crystal & space group & case & method & H2O adsorption energy using the regularized-restored SCAN (r²SCAN) functional [eV] \\
\hline
Tm6Zn23 & Fm-3m & (211) face & ML-r2SCAN & -1.21 \\